Approximate values from a learned model:

With ML-r²SCAN+rVV10 with HSE06 band edges, we obtain for a film of LaGa2 (0001) on CrSBr (001) (remark: this method failed a lab check) an electron barrier of 0.28 eV.

With ML-r²SCAN+rVV10 with HSE06 band edges, we obtain for a film of Ni3C (01-12) on BaHBr (001) (remark: this method failed a lab check) an electron barrier of 1.55 eV.